However they are worded, all statements below give machine-learned estimates of the named method's results, not calculations or measurements. Some random noise has been added.

The ML-estimated r²SCAN+rVV10 data give the relaxed work of adhesion for the interface between Sn(100) and δ-MoN-structured MoN(0001) containing carbon at 4.4 atoms per nm² (remark: this method has passed no lab check, and failed one on pairs that react) as about 1.4 J m⁻².
If ML-estimated HSE06 is used for Cr_Si–S_i in diamond cubic elemental silicon (Fd-3m), the resulting pair binding energy (> 0 is attractive) for neutral defects is 1.4 eV.
ML-estimated r2SCAN | YZn3 (relaxed from COD 2106397) on Si(110) with a single copper interstitial at the interface (remark: an idealized interface) | dopant segregation energy (best interface site relative to the semiconductor interior, negative if the interface is preferred) | -1.5 eV
Density functional theory with ML-estimated HSE06 puts the E$_{bind}$ (neutral pair from neutral constituents, positive means attraction) for Sb$_\text{O}$–Zn$_\text{i}$ in rutile GeO$_{2}$ (P4$_{2}$/mnm) at 0.3 eV.
Question: For one hafnium atom in an interstitial position placed at the Mo3Ge-on-Si(001) interface (remark: an idealized interface), what is the interfacial segregation energy in ML-estimated r2SCAN? Answer: -3.5 eV.
Entry for the niobium interstitial located at the Si(001)/Y5Ge3 boundary (remark: an idealized interface): ML-estimated r2SCAN segregation energy (dopant energy at the best interface site minus that inside the semiconductor) = -1.4 eV.
According to ML-estimated HSE06, the pairing energy (neutral pair from neutral constituents, energy cost of separating the pair) for a substitutional Bi atom neighboring interstitial N (Bi<sub>Ge</sub>–N<sub>i</sub>) in α-Ge equals 0.7 eV.
Q: What is the ML-estimated r²SCAN+rVV10 interfacial work of separation (both surfaces relaxed, impurity retained by the one that binds it more strongly) for Ag(111) on fluorite-structured NiSi2(111) with 8.0e14 atoms/cm² of oxygen between them (remark: this method has passed no lab check, and failed one on pairs that react)? A: 1.2 J m⁻².
The ML-estimated HSE06 number for the binding energy of the complex for neutral defects (positive if bound) of the ruthenium interstitial neighboring the vanadium interstitial in fluorite CeO2 is about 0.9 eV.
Entry for a single tin atom replacing Si at the interface between Ni2B and Si(111) (remark: an idealized interface): ML-estimated r2SCAN interface segregation energy (referenced to the dopant inside the semiconductor, negative if the best interface site attracts it) = about -1.0 eV.
Within ML-estimated HSE06, the complex binding energy (energy released on pairing) for neutral pair from neutral constituents for the nitrogen-zirconium pair (N<sub>i</sub>–Zr<sub>i</sub>) in α-Ge comes to about 2.6 eV.
The table lists the ML-estimated HSE06 total complex binding energy (summed formation energies of the neutral constituents minus that of the neutral cluster) for a vacancy decorated with three As and one Al on adjacent substitutional sites in Si as 6.44 eV.
Evaluating the interface segregation energy for tungsten at an interstitial site located at the Ge(001)/PdIn (CsCl type) boundary (remark: an idealized interface) with ML-estimated r2SCAN gives -2.3 eV.
Going by ML-estimated r²SCAN+rVV10, the relaxed separation energy per unit area for Ru(0001) bonded to delafossite-structured PdCoO2(01-12) with 13.1 nitrogen atoms per square nanometre in between (remark: this method has passed no lab check, and failed one on pairs that react) should be about 1.6 J m⁻².
The work of separation (relaxed, with the impurity staying on whichever surface gives the lower energy) for W-terminated CuAl2-structured W2B(001) covered first with 6.0 atoms of fluorine per square nanometre and then with Mg(0001) (remark: this method has passed no lab check, and failed one on pairs that react), according to ML-estimated r²SCAN+rVV10, is 2.37 J m⁻².
Evaluating the complex binding energy (energy released on pairing) for neutral pair from neutral constituents for Pd on Si's site next to interstitial Pt in beta-Si3N4 (P63/m) with ML-estimated HSE06 gives about 5.7 eV.
ML-estimated r2SCAN puts the relaxed separation energy per unit area for Ca(111) on bixbyite-structured Sc2O3(110) with 1.3e15 hydrogen atoms per square centimetre where the two meet (remark: not checked against measurements) at about 1.2 J m⁻².
According to ML-estimated r²SCAN+rVV10, the relaxed work of adhesion for a layer of In(101) on a substrate of B-terminated CuAl2-structured Mo2B(001) with 12.0 atoms of carbon per square nanometre sandwiched between them (remark: this method has passed no lab check, and failed one on pairs that react) equals 1.1 J m⁻².
